Surrogate-model predictions

Within ML-HSE06, interstitial Zr diffusion in bulk 2H-S2W (+1 charge state) is found to have a migration barrier of 1.55 eV.

Migration of the Te_O–V_O pair in monoclinic HfO2 (+2 charge state) was studied in ML-predicted r²SCAN, where its migration barrier equals 2.92 eV.